Machine-learning estimates, not calculations

| Crystal | Method | Remark | Work of separation [J/m²] |
|---|---|---|---|
| Cmcm Pd3S(110) on P63/mmc Be(0001) | estimated r2SCAN+rVV10 | - | 2.9 |
| P42/mnm Ti2N(111) on P-62m Pt2Ge(10-10) | estimated r2SCAN+rVV10 | - | 4.4 |
| cubic Rh(100)/rhombohedral Th3N4(0001) interface | estimated r2SCAN+rVV10 | this method failed a lab check: work of separation | 2.5 |
| cubic Fe(100)/tetragonal BaNb4O6(001) interface | estimated r2SCAN+rVV10 | - | 3 |
| P4/mmm NbIr(101) on I41/amd CaCrO4(100) | estimated r2SCAN+rVV10 | this method failed a lab check: work of separation | 2.1 |
| rhombohedral B13C2(01-12)/hexagonal NiAs(10-11) interface | estimated r2SCAN+rVV10 | - | 2.9 |
| cubic TmIn3(100)/cubic NaBr(110) interface | estimated r2SCAN+rVV10 | this method failed a lab check: work of separation | 0.5 |
| hexagonal Cd(10-10)/cubic InP(110) interface | estimated r2SCAN+rVV10 | this method failed a lab check: work of separation | 0.8 |
| cubic AcH2(110)/cubic Ir(100) interface | estimated r2SCAN+rVV10 | - | 2.5 |
| cubic PdGa(110)/cubic Bi12SiO20(110) interface | estimated r2SCAN+rVV10 | this method failed a lab check: work of separation | 1.3 |
| hexagonal YB2(10-11)/monoclinic YTaO4(001) interface | estimated r2SCAN+rVV10 | this method failed a lab check: work of separation | 1.6 |
| orthorhombic Sr3P4(100)/cubic BaZrO3(100) interface | estimated r2SCAN+rVV10 | - | 0.8 |
| orthorhombic Zr3AlN(001)/trigonal Hf2N2S(0001) interface | estimated r2SCAN+rVV10 | this method failed a lab check: work of separation | 2.5 |
| I41/amd YSi2(001) on P63/mmc Hf(10-11) | estimated r2SCAN+rVV10 | - | 3.8 |
| cubic LiGa(111)/cubic Cs(110) interface | estimated r2SCAN+rVV10 | - | 0.4 |
| cubic PtAs2(100)/cubic Xe(100) interface | estimated r2SCAN+rVV10 | - | 0.2 |
| cubic RuAl(100)/orthorhombic PtO2(010) interface | estimated r2SCAN+rVV10 | this method failed a lab check: work of separation | 4.1 |
| Fm-3m ZrB12(111) on Im-3m W(100) | estimated r2SCAN+rVV10 | - | 6.2 |
| rhombohedral MoS2(0001)/cubic PbTe(111) interface | estimated r2SCAN+rVV10 | - | 0.3 |
| cubic SrTl(111)/cubic ScNi2(100) interface | estimated r2SCAN+rVV10 | - | 2.1 |
| rhombohedral Ti5Al2C3(0001)/trigonal SrSb2O6(10-12) interface | estimated r2SCAN+rVV10 | this method failed a lab check: work of separation | 4.6 |
| orthorhombic IrGe(011)/monoclinic Cu6Sn5(001) interface | estimated r2SCAN+rVV10 | - | 2.3 |
| cubic LaPd3(100)/tetragonal NaMgAs(101) interface | estimated r2SCAN+rVV10 | this method failed a lab check: work of separation | 1.6 |
| cubic V3Sn(110)/cubic Rb2Se(110) interface | estimated r2SCAN+rVV10 | this method failed a lab check: work of separation | 1.1 |